Rough figures, taken from calculations and perturbed at random.

For the binding energy of the complex (energy cost of separating the pair) for neutral defects of the F_O–Hf_Y center in bixbyite yttrium sesquioxide, approximate HSE06 yields about -0.09 eV.
For the C-doped Cu Σ11(113) grain boundary (interstitial site 1, 4-fold cell), approximate r2SCAN gives the mean segregation energy ΔE_seg per point defect as -0.66 eV.
This section concerns Al in place of Ge or Si at the interface of Si0.5Ge0.5 on Si(001) (1.69×10¹⁴ per cm²) (remark: the alloy is an ordered stand-in), whose energy difference ΔE for Si-site substitution in the first Si0.5Ge0.5 atomic layer, measured from the main interface site in approximate r2SCAN is about 0.17 eV.
The W_sep for the TaB2(10-12) [P6/mmm]/BaAu2P4(011) [Fddd] interface (remark: this method failed a lab check: work of separation), according to approximate r²SCAN+rVV10, is about 3.2 J m⁻².
According to approximate HSE06, the migration energy along [1 0 0] for iron hopping between interstitial positions in ordered ferroelectric hafnium zirconate (Pc, q=+3, unpaired electrons: 1) (remark: If the spin changes on the way, to 3 unpaired electrons, the barrier in r2SCAN in the smaller cell could be as low as 2.37 eV; If the spin changes on the way, to 5 unpaired electrons, the barrier in r2SCAN could be as low as 2.23 eV; If the spin changes on the way, to 5 unpaired electrons, the barrier in HSE06 could be as low as 2.06 eV) equals 3.05 eV.
For reference, the approximate r2SCAN formation energy of a vacancy for Al migration by the vacancy mechanism in W (Im-3m, bcc, on W's site, paired with a vacancy of W) is about 3.90 eV.
For a substitutional P impurity (Ge or Si site) at the Si0.5Ge0.5-on-Si(110) interface (1.19×10¹⁴ per cm²) (remark: the alloy is an ordered stand-in), the bulk-to-interface segregation energy ΔE_seg (Si0.5Ge0.5 bulk reference) at the approximate HSE06 level of theory is about 0.02 eV.
In the case of diffusion of silicon-site oxygen via silicon vacancies in diamond-cubic elemental silicon (Fd-3m, q=-1, unpaired electrons: 1) (remark: The program warned of excitonic_instability at the lowest form or on the highest hop, so an electronic state may not be the lowest; In HSE06 the form with 3 unpaired electrons is 0.09 eV lower, and its own barrier is 2.28 eV), the highest solute-jump saddle-point energy E_sp from approximate r2SCAN is 1.7 eV.
If approximate HSE06 is used for the Al_Zr–F_i center in monoclinic zirconium(IV) oxide (P21/c) (remark: Al_Zr–F_i can rearrange into a lower defect), the resulting metastable E_c − ε(2−/1−) is about 3.4 eV.
Evaluating the binding energy of the complex (energy cost of separating the pair) for neutral defects for the Ge_Si–Pt_Si center in diamond cubic elemental silicon with approximate HSE06 gives -0.3 eV.
In approximate r²SCAN+rVV10, the W_sep associated with the Ga2AsP(001) [P-4m2] [zincblende (100)]/K2Se3(010) [Cmc21] interface is about 0.74 J m⁻².
The entry for the single-layer PtS2/NiTe2 interface records the approximate r²SCAN+rVV10 unrelaxed W_sep as 0.29 J m⁻².
Applied to P63/mmc Ru(10-11) on Pnnm CaCl2(010) (remark: this method failed a lab check: a barrier's change between two metals on one substrate), approximate r²SCAN+rVV10 with HSE06 band edges gives the p-type barrier height as 3.8 eV.
For C on O's site in α-Al2O3 (R-3c), we find the approximate r2SCAN ε(1−/0) − E_v to be 3.04 eV.
